Machine-learning estimates, not calculations

ML-predicted HSE06 run on polar orthorhombic HfO2, Hf vacancy and Be at an interstitial site on neighbouring sites finished: complex binding energy, v_Hf(-4) + Be_i(+2) → v_Hf–Be_i(-2) = 3.9 eV
ML-HSE06 run on c-Si, interstitial Si atom as a nearest neighbour of substitutional N on the Si site finished: binding energy for N_Si(0) + Si_i(+1) → N_Si–Si_i(+1) = 3.59 eV